Task: estimate the ML-r2SCAN meta-GGA result for Th10Sc6Zn3Pt [Cm].
Answer: reflectance (650 nm) 68 %

Q: What does ML-r²SCAN with spin–orbit coupling give for ThCeBa2O6 [P21/c]?
A: The conduction spin splitting coefficient α is 0.000 eV Å.

Task: estimate the ML-r2SCAN meta-GGA result for Mo2Sn2Co2Be4Zr7 [Imm2].
Answer: resistivity times mean free path along best axis 15 ×10⁻¹⁶ Ω m²

Q: What does ML-r2SCAN meta-GGA give for Au5Mo4ZnTi4N5 [R3m]?
A: The estimated band gap with spin-orbit coupling is 0.0 eV.